# Neural-network predictions for materials that may not exist

Crystal; Space group; Case; Method; Remark; Result
AlZnAsS; Pmm2, No. 25; Ni substituting for Al (Ni_Al); ML-HSE06; further charges may be stable; (0/−1) thermodynamic transition level above the valence band edge 0.4 eV
Rb3Ca7Mg28TaTe39; P-1; -; ML-r²SCAN and r²SCAN+rVV10; -; static dielectric constant ε0 11
a-Pr0.8Hf0.2O0.97N0.42/GaN; -; -; ML-r²SCAN with hybrid band edges; "a learned potential made the glass; this method failed a lab check; 4f levels left out"; conduction-edge offset (barrier for electrons) 0.9 eV
MgIrGa; I212121; neutral Ir vacancy, Ir-rich; ML-r2SCAN; -; energy of formation 1.8 eV
amorphous Hf94Co6 oxide; -; -; ML-r2SCAN; a learned potential made the glass; DC dielectric constant 19
crystalline NbW/a-HfO2 stack; -; -; ML-r2SCAN; "a learned potential made the glass; this method failed a lab check"; effective workfunction Φ_eff 3.9 eV
Y7W2N6Ga2; C2/m, No. 12; -; ML-PBEsol; -; estimated E_gap 0.0 eV
Y4Na5AsSeO10; P4/nmm, No. 129; -; ML-r2SCAN; -; average electron effective mass 0.5 m_0
Cs6MoN4; Ima2; -; ML-r2SCAN; -; heat of formation -0.3 eV per atom
Au15AgGa7Al3Ca; P-3m1, No. 164; -; ML-r2SCAN; -; plasma energy 5.6 eV
SrCuMnS3; R-3m; -; ML-r2SCAN; -; estimated E_gap 0.0 eV
Co in Rh at 450 K; -; -; ML-r2SCAN; -; ΔG_seg (bulk → GB) -0.2 eV
AgYCaTe3; Cmcm, No. 63; -; ML-r2SCAN; -; high-frequency dielectric constant ε∞ (r2SCAN) 9
amorphous Nb0.6Y0.4O1.8P0.2 on 4H-SiC; -; -; ML-r²SCAN with hybrid band edges; "a learned potential made the glass; this method failed a lab check"; conduction-edge offset (barrier for electrons) -0.2 eV
Sr3WO6; R-3; interstitial H; ML-r²SCAN with HSE06 band edges; further charges may be stable; (0/−1) thermodynamic transition level above the valence band edge 4.2 eV
AlCd2AgS4; I-42m, No. 121; N substituting for S (N_S), at the allowed chemical potentials that minimize its formation energy; ML-r²SCAN with HSE06 band edges; further charges may be stable; formation energy (EF = Eg/2) 3.2 eV
Ni2Pt3Tm2; C2/m, No. 12; (001)-oriented surface; ML-r2SCAN; -; electron work function 4.2 eV
Mn2CaSi4O12; P-1, No. 2; -; ML-r²SCAN+U; -; heat of formation -2.9 eV per atom
GeB4S7; Pmn21, No. 31; -; ML-r2SCAN; -; modulus of rigidity (G) 57 GPa
Pt3PdTa2; Pmmm, No. 47; neutral vacant Pd site (Va_Pd), palladium-rich environment; ML-r2SCAN; -; energy of formation 2.1 eV
TiAl on AlN(000-1); -; -; ML-r2SCAN; -; interface energy 1.7 J/m^2
Ni6SrSi4; P-6m2, No. 187; -; ML-r2SCAN; -; room-temperature resistivity 26 μΩ cm
Si0.34375Ge0.65625/Al0.8125Ga0.1875As0.875P0.125 grown on Si0.5Ge0.5(001); -; -; ML-HSE06 with spin–orbit coupling; this method failed a lab check; CBM of Al0.8125Ga0.1875As0.875P0.125 relative to Si0.34375Ge0.65625 0.0 eV
InTe; P63/mmc, No. 194; F substituting for Te (F_Te), at the allowed chemical potentials that minimize its formation energy; ML-r²SCAN+rVV10 with HSE06 band edges; further charges may be stable; formation energy (EF = Eg/2) 1.4 eV
MgLu2S4 thiospinel; -; calculated at 300 K; ML-r2SCAN; -; isotopically pure κph 9 W/(m K)
tetragonal HgCdTe2 (001) [zincblende (100)] with a cubic RbCl (100) overlayer; -; -; ML-r²SCAN+rVV10 with HSE06 band edges; -; VBM of RbCl relative to HgCdTe2 -2.7 eV
Gd2Po4O11; C2/c, No. 15; -; ML-r2SCAN; -; isotope-pure κph at T = 300 K, averaged over directions (BTE, r2SCAN) 1.8 W/(m K)
Au4CuLi6O10; Pnma, No. 62; -; ML-HSE06; -; electronic part of the relative permittivity (εel) 4.4
monolayer BiOBr on TiC(100); -; -; ML-r²SCAN+rVV10 with HSE06 band edges; this method failed a lab check; n-type barrier height -0.2 eV
Ir5P4; P21/m, No. 11; -; ML-r2SCAN; -; modulus of rigidity (G) 96 GPa
GaCaZn2; P4/mmm; -; ML-r2SCAN; -; heat of formation -0.3 eV per atom
Ga3IrCa; I4mm, No. 107; -; ML-r2SCAN; -; heat of formation -0.6 eV per atom